Values estimated by a neural network (not first-principles results).

With ML-r2SCAN, we obtain for tetragonal K$_{2}$Th$_{4}$N (potassium thorium nitride) (space group I4$_{1}$/amd) a volume of 36 Å³/atom.